Compound & Method & Remark & Estimated optical band gap (Tauc) [eV] \\
\hline
a-AsSbTe (atomic ratio As:Sb:Te = 29:17:54) & ML-r2SCAN with HSE06's shift & a learned potential made the glass; this method failed a lab check & 0.66 \\